formula, space group, method, remark, top zone-centre optical mode [cm-1]
MgGe2Se5, Cmcm, ML-DFT-r2SCAN, without LO-TO splitting, 341
MgLa2ZnTi2O9, P21/c, ML-DFT-HSE06, without LO-TO splitting, 772
KP4O6Br, P6/mmm, ML-r2SCAN+rVV10, without LO-TO splitting, 1100
Ho4GaSbS9, Aea2, ML-DFT-r2SCAN, without LO-TO splitting, 395
InIr(BO3)2, R-3, ML-DFT-r2SCAN, without LO-TO splitting, 1242
MgHgBi4Se8, P4122, ML-DFT-r2SCAN, without LO-TO splitting, 234
BaLaBS4, P2_1/m, ML-HSEsol, without LO-TO splitting, 635
Ba3W2O9, C2/c, ML-DFT-HSE06, without LO-TO splitting, 902